Estimates from a network trained on simulations for real and hypothetical materials:

Hf3U3Si12Ni2Rh3 in P4mm by ML-r2SCAN => elastic stiffness constant C13 96 GPa
HfRhGa in Pnma by ML-r2SCAN => intensity reflection coefficient at 450 nm 48.5 %